Rough figures, taken from calculations and perturbed at random

HfO2 [Pca21, No. 29], interstitial vanadium diffusion, polar orthorhombic, q=+5
functional: approximate r²SCAN
migration barrier (along [0 0 1]): 2.25 eV